Approximate values from a learned model for real and hypothetical materials

Ta$_{9}$O$_{2}$Cl$_{4}$ (P$\bar{3}$c1, no. 165), neutral Cl vacancy, Cl-rich limit
functional: ML-r2SCAN meta-GGA
E$_{f}$: 2.77 eV

YPdBC (P4/nmm), neutral B vacancy, B-rich
functional: ML-r2SCAN meta-GGA
E$_{f}$: 2.42 eV

Li$_{3}$SrFeN$_{3}$ (R$\bar{3}$, no. 148), neutral N vacancy, N-rich limit
functional: ML-r2SCAN meta-GGA
E$_{f}$: 1.87 eV

Mn2Au5S6 (P-31m), neutral Au vacancy, Au-rich
functional: ML-r2SCAN meta-GGA
E$_{f}$: 0.65 eV

SrAu2 (Fd-3m), neutral Sr vacancy, Sr-rich
functional: ML-r2SCAN meta-GGA
E$_{f}$: 2.18 eV

Pt$_{3}$Al (C2/m, no. 12), neutral Al vacancy, Al-rich limit
functional: ML-r2SCAN meta-GGA
E$_{f}$: 3.54 eV

MgZn4Se5 (I-4), neutral Zn vacancy, Zn-rich
functional: ML-r2SCAN meta-GGA
E$_{f}$: 4.02 eV

MnNiZn (Cmcm), neutral Zn vacancy, Zn-rich
functional: ML-r2SCAN meta-GGA
E$_{f}$: 1.54 eV